These calculated values have been blurred a little, so none is exact.

Method: approximate DFT (r2SCAN); property: energy at the top of the highest solute-atom jump; structure: vacancy-assisted diffusion of substitutional F on O sites in lanthanum aluminum oxide (R-3c, rhombohedral, q=+1) (remark: At the highest saddle the closed shell isn't the lowest electronic state); value: about 2.83 eV.
The W_sep for the monoclinic scandium disilicate (010)/orthorhombic potassium trisulfide (110) interface, according to approximate r²SCAN+rVV10, is 0.9 J m-2.
With exchange and correlation described by approximate DFT (r2SCAN), the pairing energy (N(C)[+] + Si(C)[0] → (N(C)-Si(C))[+], energy cost of separating the pair) for the (Si(C) + N(C)) complex in 4H-silicon carbide is about 0.05 eV.
What does approximate dielectric-dependent hybrid + SOC give for the valence band offset E_v(Ba0.5Pb0.5SnO3) − E_v(PbZrO3) of Ba0.5Pb0.5SnO3/lead zirconate on PbZrO3(001)? about -0.76 eV.
Property: ΔE_m for 3D migration; system: Mo hopping between interstitial positions in titania (I41/amd, anatase, q=+4) (remark: If the spin changes on the way, to 2 unpaired electrons, the barrier in r2SCAN could be as low as 1.45 eV; If the spin changes on the way, to 2 unpaired electrons, the barrier in HSE06 could be as low as 1.45 eV); approximate DFT (r2SCAN) value: 1.7 eV.
Applied to the (F(i) + Va(Si)) complex in zinc-blende Si0.5Ge0.5 (atomically ordered alloy) (remark: v_Si–F_i(-1) can rearrange into a lower defect; F_i can rearrange into a lower defect), approximate hybrid DFT (HSE06) gives the pairing energy (Va(Si)[0] + F(i)[-] → (Va(Si)-F(i))[-], energy cost of separating the pair) as 1.4 eV.
Method: approximate DFT (r2SCAN); property: migration barrier along [0 1 0]; structure: K hopping between interstitial positions in hafnium dioxide (P21/c, monoclinic, q=+1); value: 2.77 eV.
Estimated energy change on segregation from the bulk for S_Si at the a-Ti0.33Si0.67/Si contact (sample 1, plane 1, site 1, neighbours: 2 Ti, 3 Si) (approximate r²SCAN (VASP, relaxed)): -1.3 eV.
According to approximate hybrid DFT (HSE06), the pairing energy (Mg(Si)[0] + Li(i)[+] → (Mg(Si)-Li(i))[+], energy cost of separating the pair) for Mg on Si's site next to interstitial Li in α-quartz SiO2 (P3221) (remark: the host may rearrange around Mg_Si(0)) equals 0.7 eV.
If you need the W_sep for the cubic BaMoO3(111)/orthorhombic magnesium germanium nitride (010) interface (remark: this method failed a lab check: work of separation), approximate r²SCAN+rVV10 gives 2.86 J m-2.
In the case of the (Va(Hf) + Nb(Hf)) complex in baddeleyite-type hafnium dioxide (remark: the host may rearrange around Nb_Hf–v_Hf(0); Nb_Hf–v_Hf can rearrange into a lower defect), the metastable E(0/-) - E_VBM from approximate hybrid DFT (HSE06) is 2.51 eV.
Entry for vacancy-assisted diffusion of substitutional Ge on Ta sites in tantalum metal (Im-3m, bcc): approximate DFT (r2SCAN) vacancy formation energy (VFE) = about 2.76 eV.
We consider F-43m AlP(110) on Pm-3m LaAlO3(110), for which the approximate r²SCAN+rVV10 W_sep is about 2.12 J m-2.
Approximate hybrid DFT (HSE06) E_CBM - E(-/2-) for the (Va(O) + Sr(Hf)) complex in ordered Hf0.5Zr0.5O2 (Pc, atomically ordered alloy): 1.21 eV.
The approximate DFT (r2SCAN) E(solute in Si) − E(solute in Si0.75Ge0.25) for substitutional Al on Ge or Si sites at the Si/Si0.75Ge0.25(001) heterointerface (areal density 1.66 × 10¹⁴ cm⁻²) (remark: the alloy is an ordered stand-in) is about 0.29 eV.
For interstitial O in monoclinic HfO2 (P21/c), the E(0/2-) - E_VBM expected from approximate hybrid DFT (HSE06) is 2.79 eV.
Note that the approximate hybrid DFT (HSE06) pairing energy (Fermi energy at mid-gap, energy cost of separating the pair) for S on O's site next to Sr on Hf's site in monoclinic HfO2 (P21/c) is 0.3 eV.
